Estimated by a model fitted to DFT

tetragonal TiH$_2$(112) on a 3C-Ag(111) substrate by surrogate r²SCAN+rVV10 -> work per unit area to separate the interface into two free surfaces 1.64 J/m2
cubic PbTe(111) on an emplectite BiCuS$_2$(100) substrate by surrogate r²SCAN+rVV10 -> work per unit area to separate the interface into two free surfaces 0.43 J/m2
Pnnm InS(010) on Fm-3m SnTe(111) by surrogate r²SCAN+rVV10 -> work per unit area to separate the interface into two free surfaces 0.53 J/m2
rhombohedral Bi$_3$Se$_4$(0001) on a tetragonal TiGa$_3$(101) substrate by surrogate r²SCAN+rVV10 -> work per unit area to separate the interface into two free surfaces 1.55 J/m2
Ima2 Ba2In2O5(100) on Pbcm CaNb2O4(100) by surrogate r²SCAN+rVV10 -> work per unit area to separate the interface into two free surfaces 3.09 J/m2
R-3c TeO3(0001) on Pnma BaBr2(001) by surrogate r²SCAN+rVV10 -> work per unit area to separate the interface into two free surfaces 1.18 J/m2
tetragonal TiAlN$_2$(001) [rock salt (100)] on a hexagonal Zr(0001) substrate by surrogate r²SCAN+rVV10 -> work per unit area to separate the interface into two free surfaces 3.16 J/m2
P-3m1 PtTe2(0001) on C2/c CaAl4O7(100) by surrogate r²SCAN+rVV10 (remark: this method failed a lab check: work of separation) -> work per unit area to separate the interface into two free surfaces 0.38 J/m2